V3CrCOF2 [Pccm]
functional: ML-r2SCAN
sunlight absorbed by an opaque piece: 57.8 %

TiPd9Te2 [P4/mmm]
functional: ML-r2SCAN
sunlight absorbed by an opaque piece: 40.1 %

Sc-Hf-Ti compound ScHfTi [Cmcm]
functional: ML-r2SCAN
sunlight absorbed by an opaque piece: 42.5 %

yttrium nickel germanide (YNi2Ge) [R-3m]
functional: ML-r2SCAN
sunlight absorbed by an opaque piece: 39.5 %